These calculated values have been blurred a little, so none is exact

A pair made of Fe incorporated on the Ga sublattice and Zn incorporated on the Ga sublattice in β-Ga2O3 [C2/m, No. 12] was studied in approximate HSE, where its transition level above valence band (0/-1) equals 1.18 eV. Ge on Al's site next to Ti on Al's site in α-Al2O3 [R-3c] was studied in approximate HSE, where its transition level above valence band (+2/+1) equals 3.88 eV. A pair made of Hf incorporated on the Si sublattice and the Cu interstitial in α-quartz SiO2 [P3221, No. 154] was studied in approximate HSE (remark: the host may rearrange around Hf_Si–Cu_i(-1)), where its transition level above valence band (+1/-1) equals 5.41 eV. A pair made of B incorporated on the Mg sublattice and Ti incorporated on the Mg sublattice in rock-salt MgO was studied in approximate HSE (remark: B_Mg–Ti_Mg(-2) has rearranged away from the named sites; the host may rearrange around B_Mg–Ti_Mg(-2); some electrons of B_Mg–Ti_Mg(-2) may be the host's own; B_Mg–Ti_Mg can rearrange into a lower defect), where its transition level above valence band (-1/-2) equals 6.02 eV. Within approximate HSE, a pair made of the O vacancy and the O vacancy in A-type La2O3 is found to have a transition level above valence band (+1/0) of 4.43 eV. Within approximate HSE, a pair made of Sc incorporated on the Hf sublattice and Si incorporated on the Hf sublattice in monoclinic HfO2 (remark: some electrons of Sc_Hf–Si_Hf(-3) may be the host's own) is found to have a transition level above valence band (-2/-3) of 4.82 eV. A pair made of Hf incorporated on the Al sublattice and a native N interstitial in 2H-AlN was studied in approximate HSE, where its transition level above valence band (0/-2) equals 4.51 eV. A pair made of Ta incorporated on the Hf sublattice and the H interstitial in Hf1 O4 Zr1 [Pc, No. 7] (chemically ordered alloy) was studied in approximate HSE, where its transition level above valence band (-1/-2) equals 5.08 eV. Within approximate HSE, a pair made of C incorporated on the Si sublattice and P incorporated on the Si sublattice in β-Si3N4 is found to have a transition level above valence band (+1/0) of 3.46 eV. Within approximate HSE, a pair made of Au on a lattice site and the Na interstitial in c-Si is found to have a transition level above valence band (-1/-2) of 0.8 eV. Re on Mo's site next to a vacancy of Mo in 2H-MoS2 [P63/mmc] was studied in approximate HSE, where its transition level above valence band (0/-1) equals 0.64 eV. Within approximate HSE, Al on Si's site next to Al on Si's site in Si2N2O [Cmc21] is found to have a transition level above valence band (+1/0) of -0.1 eV. Within approximate HSE, Fe on Ti's site next to a vacancy of O in tetragonal SrTiO3 [I4/mcm] (remark: sensitive to the host's soft mode; the perfect host can distort, which the reference lacks) is found to have a transition level above valence band (+2/+1) of 1.36 eV. Within approximate HSE, a pair made of C incorporated on the N sublattice and Fe incorporated on the Ga sublattice in wurtzite GaN [P63mc, No. 186] (remark: C_N–Fe_Ga(+3) has rearranged away from the named sites) is found to have a transition level above valence band (+3/0) of 0.27 eV. Within approximate HSE, a pair made of Mg incorporated on the In sublattice and the P vacancy in zinc-blende InP is found to have a transition level above valence band (+2/0) of 0.16 eV. As on Ge's site next to a vacancy of Ge in rutile GeO2 [P42/mnm] was studied in approximate HSE (remark: As_Ge–v_Ge(+1) can rearrange into a lower defect; the host may rearrange around As_Ge–v_Ge(+1); the host may rearrange around As_Ge–v_Ge(0); As_Ge–v_Ge can rearrange into a lower defect), where its transition level above valence band (+1/0) equals 1.35 eV. B on Si's site next to P on Si's site in HfSiO4 [I41/amd] was studied in approximate HSE, where its transition level above valence band (+1/0) equals 1.34 eV. A pair made of N incorporated on the O sublattice and the Ga vacancy in Ga1 In1 O4 Zn1 [P2/m, No. 10] (chemically ordered alloy) was studied in approximate HSE (remark: the host may rearrange around N_O–v_Ga(0)), where its transition level above valence band (0/-3) equals 2.87 eV. The F interstitial in c-In2O3 was studied in approximate HSE (remark: F_i can rearrange into a lower defect), where its transition level above valence band (0/-1) equals 1.35 eV. Within approximate HSE, a pair made of In on a lattice site and a lattice vacancy in diamond-cubic Ge is found to have a transition level above valence band (0/-1) of 0.06 eV. A pair made of B incorporated on the C sublattice and Ge incorporated on the Si sublattice in 4H-SiC was studied in approximate HSE, where its transition level above valence band (0/-1) equals 1.02 eV. A pair made of C incorporated on the B sublattice and a N antisite on the B site in h-BN was studied in approximate HSE, where its transition level above valence band (0/-1) equals 4.09 eV. Within approximate HSE, a pair made of Si incorporated on the Al sublattice and the As vacancy in cubic AlAs (remark: Si_Al–v_As(-2) can rearrange into a lower defect; Si_Al–v_As can rearrange into a lower defect; at or just beyond a band edge in HSE06) is found to have a transition level above valence band (-1/-2) of 2.08 eV. Within approximate HSE, a pair made of Al incorporated on the Zn sublattice and Cl incorporated on the Te sublattice in Te1 Zn1 [F-43m, No. 216] (remark: the host may rearrange around Al_Zn–Cl_Te(0); Al_Zn–Cl_Te can rearrange into a lower defect) is found to have a transition level above valence band (+2/0) of 1.4 eV.